Estimates, from a fitted model

# ML-estimated fundamental gap [electron volts]; ML-estimated highest optical phonon frequency [THz]
KSnCl3 is 3.53 7.23
Cd0.98Y0.02O is 2.60 9.95
Al0.999Se0.999Sb0.002 is 2.32 13.2
Cs3NbF8 is 5.69 17.1
GaN0.96Sb0.04 is 2.45 20.7
In0.15TePb0.85 is 0.33 1.57
Ga1.37Fe0.63O3 is 2.67 22.5
NiReCa2O6 is 0.58 22.1